Output of a DFT surrogate for known or invented materials (not simulated directly):

Si0.79Al0.21O0.87N0.68 glass | ML-r²SCAN+rVV10 (remark: a learned potential made the glass) | ρ 2.80 g/cc
Ti0.47Al0.3La0.23O0.69N0.69 glass | ML-r²SCAN+rVV10 (remark: a learned potential made the glass) | ρ 4.55 g/cc
Al0.55B0.45O1.05N0.3 glass | ML-r²SCAN+rVV10 (remark: a learned potential made the glass) | ρ 2.66 g/cc
amorphous Al55La45 oxynitride with 32% N | ML-r²SCAN+rVV10 (remark: a learned potential made the glass) | ρ 4.89 g/cc
amorphous Sn62Sb25W13 oxide | ML-r²SCAN+rVV10 (remark: a learned potential made the glass) | ρ 6.37 g/cc
Sb43Si32Ga25 glass | ML-r²SCAN+rVV10 (remark: a learned potential made the glass) | ρ 5.08 g/cc
GeO2-ZrO2 glass (molar ratio 80:20) | ML-r²SCAN+rVV10 (remark: a learned potential made the glass) | ρ 4.04 g/cc
amorphous Fe64La29W7 oxide | ML-r²SCAN+rVV10 (remark: a learned potential made the glass) | ρ 5.83 g/cc
HfO2–La2O3–Al2O3 glass (84.4 mol% HfO2, 8.7 mol% La2O3, 6.9 mol% Al2O3) | ML-r²SCAN+rVV10 (remark: a learned potential made the glass) | ρ 8.34 g/cc
In2O3–WO3–ZnO–Ga2O3 glass (62.5 mol% In2O3, 21.7 mol% WO3, 11.7 mol% ZnO, 4.2 mol% Ga2O3) | ML-r²SCAN+rVV10 (remark: a learned potential made the glass) | ρ 6.85 g/cc
amorphous Y85Nb15 oxide | ML-r²SCAN+rVV10 (remark: a learned potential made the glass) | ρ 5.17 g/cc
Te92Se6Ge2 glass | ML-r²SCAN+rVV10 (remark: a learned potential made the glass) | ρ 5.67 g/cc
amorphous Ge52Ta48 oxide | ML-r²SCAN+rVV10 (remark: a learned potential made the glass) | ρ 5.69 g/cc
Sb62Te38 glass | ML-r²SCAN+rVV10 (remark: a learned potential made the glass) | ρ 6.04 g/cc
HfO2–SrO–TiO2 glass (65 mol% HfO2, 26 mol% SrO, 9 mol% TiO2) | ML-r²SCAN+rVV10 (remark: a learned potential made the glass) | ρ 7.56 g/cc
SiO2–B2O3–Na2O glass (74.2 mol% SiO2, 17 mol% B2O3, 8.8 mol% Na2O) | ML-r²SCAN+rVV10 (remark: a learned potential made the glass) | ρ 2.17 g/cc
TiO2–SrO–ZrO2–Al2O3 glass (76.9 mol% TiO2, 13.3 mol% SrO, 7.2 mol% ZrO2, 2.6 mol% Al2O3) | ML-r²SCAN+rVV10 (remark: a learned potential made the glass) | ρ 4.10 g/cc
Lu61N39 glass | ML-DFT (r2SCAN) (remark: a learned potential made the glass) | ρ 11.06 g/cc
amorphous Ge39As13Te25S23 | ML-r²SCAN+rVV10 (remark: a learned potential made the glass) | ρ 4.60 g/cc
Te73Si14As10S3 glass | ML-r²SCAN+rVV10 (remark: a learned potential made the glass) | ρ 5.02 g/cc
Te48Si32Ti20 glass | ML-r²SCAN+rVV10 (remark: a learned potential made the glass) | ρ 4.42 g/cc
Si0.65Ba0.35O0.97N0.46 glass | ML-r²SCAN+rVV10 (remark: a learned potential made the glass) | ρ 3.93 g/cc
amorphous Si78Cu22 oxide | ML-r²SCAN+rVV10 (remark: a learned potential made the glass) | ρ 2.61 g/cc
glassy Co54B25La16Ni5 | ML-DFT (r2SCAN) (remark: a learned potential made the glass) | ρ 7.44 g/cc
ZrO2–ZnO glass (60 mol% ZrO2, 40 mol% ZnO) | ML-r²SCAN+rVV10 (remark: a learned potential made the glass) | ρ 5.55 g/cc
ZnO–SiO2–ZrO2 glass (67 mol% ZnO, 21 mol% SiO2, 12 mol% ZrO2) | ML-r²SCAN+rVV10 (remark: a learned potential made the glass) | ρ 4.76 g/cc
amorphous Al58Zr33Ti9 oxynitride with 50% N | ML-r²SCAN+rVV10 (remark: a learned potential made the glass) | ρ 4.17 g/cc
GeO2-SiO2-ZrO2 glass (molar ratio 54:28:18) | ML-r²SCAN+rVV10 (remark: a learned potential made the glass) | ρ 3.53 g/cc
amorphous As53Sb12Ga10S25 | ML-r²SCAN+rVV10 (remark: a learned potential made the glass) | ρ 4.52 g/cc
La2O3–SiO2–Y2O3 glass (45.2 mol% La2O3, 38.7 mol% SiO2, 16.1 mol% Y2O3) | ML-r²SCAN+rVV10 (remark: a learned potential made the glass) | ρ 5.38 g/cc
Sn0.72Zr0.28O1.17N0.55 glass | ML-r²SCAN+rVV10 (remark: a learned potential made the glass) | ρ 6.23 g/cc
amorphous In73Mg19Sn8 oxide | ML-r²SCAN+rVV10 (remark: a learned potential made the glass) | ρ 6.36 g/cc